Machine-learning estimates, not calculations

{"formula": "β-Si3N4", "case": "Ti_Si substitution beside a Nb atom occupying a Si site", "xc": "ML-estimated HSE06", "pair binding energy for a Fermi level at mid-gap [eV]": 0.32}